* amorphous In9Ge7Se84: ML-r²SCAN+rVV10 (remark: a learned potential made the glass) formation energy -0.1 eV/atom
* amorphous Co81Mo13B6: ML-DFT-r2SCAN (remark: a learned potential made the glass) formation energy 0.2 eV/atom
* amorphous Si65Nb35 oxide: ML-r²SCAN+rVV10 (remark: a learned potential made the glass) formation energy -2.9 eV/atom
* amorphous Sb33Ge28Te39: ML-r²SCAN+rVV10 (remark: a learned potential made the glass) formation energy 0.1 eV/atom
* amorphous Si0.83B0.17O0.898N0.678: ML-r²SCAN+rVV10 (remark: a learned potential made the glass) formation energy -2.0 eV/atom
* amorphous Si0.83Al0.17O1.668N0.165: ML-r²SCAN+rVV10 (remark: a learned potential made the glass) formation energy -2.8 eV/atom
* amorphous Si66H34 (ρ = 2.129 g/cm³): ML-r²SCAN+rVV10 (remark: a learned potential made the glass) formation energy 0.2 eV/atom
* amorphous C96H4 (ρ = 2.189 g/cm³): ML-r²SCAN+rVV10 (remark: a learned potential made the glass) formation energy 0.6 eV/atom
* amorphous Zr37Fe28Ge19Al16 oxide: ML-r²SCAN+rVV10 (remark: a learned potential made the glass) formation energy -2.8 eV/atom
* amorphous Ta23Sb30Te17Se30: ML-r²SCAN+rVV10 (remark: a learned potential made the glass) formation energy -0.3 eV/atom
* amorphous Mo77Ta23: ML-DFT-r2SCAN (remark: a learned potential made the glass) formation energy 0.3 eV/atom
* amorphous 17.6Al2O3·30.6ZrO2·27.1BaO·24.7SiO2: ML-r²SCAN+rVV10 (remark: a learned potential made the glass) formation energy -3.3 eV/atom
* amorphous Si0.87Mg0.13O1.454N0.277: ML-r²SCAN+rVV10 (remark: a learned potential made the glass) formation energy -2.6 eV/atom
* amorphous Sn22As22Se56: ML-r²SCAN+rVV10 (remark: a learned potential made the glass) formation energy -0.2 eV/atom
* amorphous Ga37Sn27Te29S7: ML-r²SCAN+rVV10 (remark: a learned potential made the glass) formation energy -0.1 eV/atom
* amorphous As27Si20Te53: ML-r²SCAN+rVV10 (remark: a learned potential made the glass) formation energy 0.1 eV/atom
* amorphous Ge22Sb23Te55: ML-r²SCAN+rVV10 (remark: a learned potential made the glass) formation energy 0.0 eV/atom
* amorphous Co86W9C5: ML-DFT-r2SCAN (remark: a learned potential made the glass) formation energy 0.2 eV/atom
* amorphous Ge4Te92S4: ML-r²SCAN+rVV10 (remark: a learned potential made the glass) formation energy 0.1 eV/atom
* amorphous Ni51Pb49 oxide: ML-r²SCAN+rVV10 (remark: a learned potential made the glass) formation energy -1.3 eV/atom
* amorphous Zr78Fe22: ML-DFT-r2SCAN (remark: a learned potential made the glass) formation energy 0.1 eV/atom
* amorphous 31.8SiO2·31.8SrO·13.6Al2O3·22.7HfO2: ML-r²SCAN+rVV10 (remark: a learned potential made the glass) formation energy -3.3 eV/atom
* amorphous Si37Ta28La21Zr14 oxide: ML-r²SCAN+rVV10 (remark: a learned potential made the glass) formation energy -3.3 eV/atom
* amorphous 66.7Ta2O5·33.3TeO2: ML-r²SCAN+rVV10 (remark: a learned potential made the glass) formation energy -2.7 eV/atom